Rough figures, taken from calculations and perturbed at random

Compound & Space group & Case & Method & Remark & Result \\
\hline
4H-SiC & P6₃mc & C–Mg defect pair (CSi–MgSi) & approximate DFT-HSE06 & - & E_bind (E_F at midgap, positive = bound) 0.31 eV \\
polar orthorhombic HfO₂ & Pca2₁ & N–Ti defect pair (NO–TiHf) & approximate DFT-HSE06 & - & E_bind (N_O⁻ + Ti_Hf²⁻ + 2 e⁻ → (N_O-Ti_Hf)⁵⁻, positive = bound) -0.55 eV \\
low quartz (SiO₂) & - & N–F defect pair (N_O–Fᵢ) & approximate DFT-HSE06 & N_O–F_i can rearrange into a lower defect; F_i can rearrange into a lower defect & E_bind (N_O⁻ + Fᵢ⁻ → (N_O-Fᵢ)²⁻, positive = bound) -1.05 eV \\
baddeleyite (ZrO₂) & - & C–Y defect pair (CO–YZr) & approximate DFT-HSE06 & - & E_bind (C_O⁰ + Y_Zr⁻ → (C_O-Y_Zr)⁻, positive = bound) 0.09 eV \\
bixbyite In2O3 & Ia-3 & F on O's site next to Sn on In's site & approximate DFT-HSE06 & - & E_bind (F_O⁺ + Sn_In⁺ → (F_O-Sn_In)²⁺, positive = bound) -0.53 eV \\
monoclinic Ga₂O₃ & - & Mg–Ga defect pair (Mg_Ga–Gaᵢ) & approximate DFT-HSE06 & - & E_bind (neutral defects, positive = bound) 3.88 eV \\
HfZrO₄ & Pc & Al–Ti defect pair (AlHf–TiHf), an ordered alloy & approximate DFT-HSE06 & Al_Hf–Ti_Hf can rearrange into a lower defect & E_bind (Al_Hf⁻ + Ti_Hf⁰ → (Al_Hf-Ti_Hf)⁻, positive = bound) 0.4 eV \\
alpha-Al₂O₃ & R-3c & Cl–vacancy defect pair (ClO–VAl) & approximate DFT-HSE06 & Cl_O–v_Al can rearrange into a lower defect; the host may rearrange around Cl_O(-1); v_Al can rearrange into a lower defect & E_bind (E_F at the CBM, positive = bound) 2 eV \\
β-Si₃N₄ & - & Ti–vacancy defect pair (TiSi–VSi) & approximate DFT-HSE06 & Ti_Si–v_Si(0) can rearrange into a lower defect; the host may rearrange around Ti_Si–v_Si(0); Ti_Si–v_Si can rearrange into a lower defect; v_Si can rearrange into a lower defect & E_bind (neutral defects, positive = bound) 0.84 eV \\
diamond cubic Si & Fd-3m & Ge–Sn defect pair (GeSi–SnSi) & approximate DFT-HSE06 & - & E_bind (E_F at midgap, positive = bound) -0.09 eV \\
zinc-blende GaAs & F-43m & Zn on Ga's site next to interstitial Li & approximate DFT-HSE06 & - & E_bind (E_F at the CBM, positive = bound) 0.55 eV \\
diamond (C) & - & Mg–Si defect pair (MgC–SiC) & approximate DFT-HSE06 & - & E_bind (E_F at the CBM, positive = bound) -1.72 eV \\